# Output of a DFT surrogate (not simulated directly)

According to ML-r2SCAN, OY4In5 [P4/mmm, no. 123] has an unscreened plasma frequency of 3.7 eV.
According to ML-r2SCAN+rVV10, AgBiS2 [P21/c] has a hole effective mass of 0.9 m_0.
At the ML model of a dielectric-dependent hybrid with spin–orbit coupling level, β-Al0.5In0.25Ga1.25O3/β-(Al0.75In0.25)2O3, strained to β-Ga2O3 (010) (remark: this method failed a lab check) shows a barrier height for electrons going from β-Al0.5In0.25Ga1.25O3 to β-Al1.5In0.5O3 of 0.6 eV.
At the ML-r2SCAN level, Pt5Pd10Al14Sr6(0001) [R-3m, no. 166] shows a surface energy γ of 0.8 J m⁻².
At the ML-PBEsol with spin–orbit coupling level, Te2Pd3Se [I4mm, no. 107] shows a bulk resistivity at room temperature of 38 μΩ-cm.
According to ML-r2SCAN+rVV10, H20C25S3N5 [P2_1, no. 4] has a modulus of rigidity (G) of 5 GPa.
At the ML-r2SCAN+rVV10 level, Ga2Zn2Be2Mg4Te9 [Pmn2_1, no. 31] shows a ΔHf of -0.6 eV per atom.
According to ML-r2SCAN+rVV10, amorphous Ag22Te62Si16 (remark: a learned potential made the glass) has an E-modulus of 31 GPa.
At the ML-r2SCAN+rVV10 level, VNa3OS3 [Pnma, no. 62] shows a κL (avg., isotopically pure, 300 K, r2SCAN-BTE) of 1.3 W/(m·K).
According to ML-r2SCAN, Ta4Ga9Bi3PdSe [R-3m] has a modulus of rigidity (G) of 33 GPa.
According to ML-r2SCAN, InBe2RbF8 [P-1, no. 2] has a hole effective mass of 20 m_0.
According to ML-r2SCAN, a neutral Ag vacancy in Ag7Cr4N16 [R-3m] (Ag-rich) has an E_form of 0.3 eV.
According to ML-r2SCAN, the ZnSe(001)–CaAg interface has a specific interface energy γi of -2.1 J m⁻².
At the ML-r2SCAN level, YAl2Ge2 [I4/mmm] shows a modulus of rigidity (G) of 22 GPa.
According to ML-HSE06 with spin–orbit coupling, InGaAs (In fraction 0.3125)/Hg0.25Zn0.75S0.875Te0.125, strained to GaAs (001) (remark: this method failed a lab check) has a barrier height for holes going from In0.3125Ga0.6875As to Hg0.25Zn0.75S0.875Te0.125 of 0.9 eV.
At the ML-r2SCAN, with HSE06's ε∞ level, C12H13NO3S [R32, no. 155] shows a low-frequency dielectric constant of 3.6.